{"compound": "Sc dissolved in Al at 450 K", "method": "ML-r²SCAN", "grain-boundary segregation free energy ΔG_seg [eV]": -0.39}